Estimated by a model fitted to DFT

Q: What does ML-predicted HSE06 give for the Cd_Sn-V_Sn complex in alpha-SnO (remark: shallow levels aren't counted)?
A: The transition level above valence band (-1/-2) is 0.23 eV.

Task: estimate the ML-HSE06 result for C on Sc's site next to Sb on Sc's site in cubic Sc2O3 (remark: shallow levels aren't counted).
Answer: transition level above valence band (-3/-5) 5.42 eV

Task: estimate the estimated HSE06 result for a Co_i interstitial beside substitutional Na on the Al sublattice in wurtzite AlN in P63mc (remark: shallow levels aren't counted).
Answer: transition level above valence band (+1/0) 1.42 eV

Task: estimate the surrogate HSE06 result for Sn on C's site next to a vacancy of Si in zinc-blende SiC (remark: shallow levels aren't counted).
Answer: ε(+2/+1) above the valence band maximum 0.41 eV

Task: estimate the ML-HSE06 result for a single Ta atom replacing B and Nb at a site normally held by B side by side in bulk hexagonal BN (remark: shallow levels aren't counted).
Answer: +4/+3 thermodynamic level (from VBM) 0.72 eV

Task: estimate the estimated HSE06 result for the As_Hf-C_O complex in monoclinic HfO2 (remark: shallow levels aren't counted).
Answer: transition level above valence band (+5/+3) 2.06 eV

Task: estimate the ML-HSE06 result for the Fe-on-Y substitution and Sn substituting for Y on neighbouring sites in bixbyite Y2O3 (remark: shallow levels aren't counted).
Answer: position of the 0/-2 level above the VBM 4.13 eV

Q: What does ML-predicted HSE06 give for a complex of Te substituting for O and S at a site normally held by O at nearest-neighbour separation in α-Al2O3 (remark: shallow levels aren't counted)?
A: The +1/0 charge-state transition energy above the VBM is 2.51 eV.